Estimates, from a fitted model

compound | ML-estimated Debye temperature θ_D [kelvins]
TiFe0.1B1.9 | 1083
CaGe3Pt | 263
La3ZrSb4.8Tl0.2 | 230
aluminium dichloride (AlCl2) | 176
Se0.75S0.25 [P3_121] | 157
Hf2CoGe3Ni | 346
LaCoGe2 | 331
HfZrTaTiV | 197
MnAlAg2 | 252
GdPd2Sn | 203
Ga1.3Fe0.7O3 [C2/m] | 571
SnV | 344
NbTi0.6Mo0.4Zr | 231
Ga2SiO5 | 603
HoGd | 177
CaAs12Ni4 | 342
LaRh0.92Ag0.08Ge4Si2 | 316
La3Co4Sn12.26In0.74 | 261
K0.25Cs1.75O | 121
NbCrSi [P-62m] | 498
Yb4Ni12Ir | 300
Ba3Ta2Cd0.6Ni0.4O9 | 372
Zr5Ge2.8Ru0.2 | 354
GeGa5 | 260